Formula, Symmetry, System, Method, Remark, Result
SrSi7N10, Pc, C on N's site, ML-r2SCAN with HSE06 band edges, further charges may be stable, (-/0) CTL above the VBM 1.9 eV
"a-TeSrOxNy (Te:Sr = 72:28, O:N = 62:38)", -, -, ML-HSE06, a learned potential made the glass, estimated electronic gap counting tail states 2.8 eV
BaBi2O4, P-1, -, ML-r2SCAN and r2SCAN+rVV10, -, high-frequency dielectric constant 4.5
hexagonal CdSe(11-20)/orthorhombic Ca2Sn(001), -, -, ML-r2SCAN+rVV10, this method failed a lab check, work per unit area to separate the interface into two free surfaces 1.2 J m-2
C7H10FN3O3Te, P-1, -, ML-r2SCAN+rVV10, -, estimated energy band gap 3.1 eV
P213 RhSi(111) on P213 RuSi(100), -, -, ML-r2SCAN+rVV10, this method failed a lab check, work per unit area to separate the interface into two free surfaces 4.0 J m-2
c-BN(001)/TiFe interface, -, -, ML-r2SCAN with HSE06 band edges, this method failed a lab check, electron barrier height 3.2 eV
"GaAs1−xSbx (x = 0.3125)/In0.75Al0.25As0.8125P0.1875, pseudomorphic on GaAs0.625P0.375(001)", -, -, ML-HSE06 + SOC, this method failed a lab check, VBO (GaAs0.6875Sb0.3125 − In0.75Al0.25As0.8125P0.1875) 0.5 eV